ML-r2SCAN+rVV10 gives melt-quenched amorphous Ti-Se-Na (18 at.% Se and 9 at.% Na, balance Ti) (remark: a learned potential made the glass) a Young's modulus (Y) of 78 GPa. ML-r2SCAN+rVV10 predicts that melt-quenched amorphous LaHfON (35.3 at.% La, 9.4 at.% Hf, 22.7 at.% O and 32.7 at.% N) (remark: a learned potential made the glass) has a Young's modulus (Y) of 75 GPa. ML-DFT (r2SCAN) gives a-Cr-B (24 at.% B, balance Cr) (remark: a learned potential made the glass; the modulus is about 15% above a fully relaxed glass's) a Young's modulus (Y) of 186 GPa. ML-r2SCAN+rVV10 gives melt-quenched amorphous As-S-Se (36 at.% S and 26 at.% Se, balance As) (remark: a learned potential made the glass) a Young's modulus (Y) of 14.3 GPa. ML-r2SCAN+rVV10 predicts that amorphous Sr43Se31Te26 (remark: a learned potential made the glass) has a Young's modulus (Y) of 34.2 GPa. ML-r2SCAN+rVV10 gives amorphous Ga63Co32Si5 oxynitride with 59% N (remark: a learned potential made the glass) a Young's modulus (Y) of 128 GPa. ML-r2SCAN+rVV10 gives melt-quenched amorphous IGZO (Zn:Ga:In = 44:33:23) (remark: a learned potential made the glass) a Young's modulus (Y) of 100 GPa. ML-r2SCAN+rVV10 predicts that melt-quenched amorphous Si0.449C0.551:H (22 at.% H, ρ = 2.365 g/cm³) (remark: a learned potential made the glass) has a Young's modulus (Y) of 196 GPa. ML-r2SCAN+rVV10 gives melt-quenched amorphous lanthanum lutetium hafnium titanium oxide (Lu/(La+Lu+Hf+Ti) = 0.3, Hf/(La+Lu+Hf+Ti) = 0.25, Ti/(La+Lu+Hf+Ti) = 0.14) (remark: a learned potential made the glass) a Young's modulus (Y) of 107 GPa. ML-r2SCAN+rVV10 predicts that melt-quenched amorphous B0.173C0.827:H (25 at.% H, ρ = 2.076 g/cm³) (remark: a learned potential made the glass) has a Young's modulus (Y) of 206 GPa. ML-r2SCAN+rVV10 gives melt-quenched amorphous Sb-Te-Ti (31 at.% Te and 16 at.% Ti, balance Sb) (remark: a learned potential made the glass) a Young's modulus (Y) of 32.0 GPa. ML-r2SCAN+rVV10 predicts that melt-quenched amorphous LaTiON (29 at.% La, 12.4 at.% Ti, 38.6 at.% O and 19.9 at.% N) (remark: a learned potential made the glass) has a Young's modulus (Y) of 84 GPa. ML-r2SCAN+rVV10 gives melt-quenched amorphous titanium hafnium lutetium oxide (Hf/(Ti+Hf+Lu) = 0.39, Lu/(Ti+Hf+Lu) = 0.06) (remark: a learned potential made the glass) a Young's modulus (Y) of 132 GPa. ML-r2SCAN+rVV10 predicts that melt-quenched amorphous P-Se (47 at.% Se, balance P) (remark: a learned potential made the glass) has a Young's modulus (Y) of 16.3 GPa. ML-r2SCAN+rVV10 predicts that melt-quenched amorphous Ge0.897C0.103:H (42 at.% H, ρ = 2.246 g/cm³) (remark: a learned potential made the glass) has a Young's modulus (Y) of 91 GPa. ML-r2SCAN+rVV10 gives melt-quenched amorphous hafnium aluminum silicon oxide (Al/(Hf+Al+Si) = 0.25, Si/(Hf+Al+Si) = 0.25) (remark: a learned potential made the glass) a Young's modulus (Y) of 123 GPa.